Surrogate-model predictions for known or invented materials (not simulated directly):

ML-r2SCAN meta-GGA run on In3SiSnPd4Rh (Cmmm) finished: volume-normalised absorption cross-section of a small spherical particle in water over 700–1350 nm = 5.7 μm²/μm³
ML-r2SCAN meta-GGA run on iron rhodium zinc oxide (Fe₂Rh₄ZnO) (P4/mmm, No. 123) finished: volume-normalised absorption cross-section of a small spherical particle in water over 700–1350 nm = 3.2 μm²/μm³